* Ir8H5SZn2 [P-1]: ML-hybrid DFT (HSE06) estimated electronic band gap 0.00 eV
* KB7O10(OH)2 [C2/c]: ML-hybrid DFT (HSE06) estimated electronic band gap 7.83 eV
* RaNiS2 [Cmcm]: ML-GW (G0W0 from r²SCAN) estimated electronic band gap 1.03 eV
* LiIrTaO6 [P42nm]: ML-hybrid DFT (HSE06) estimated electronic band gap 1.46 eV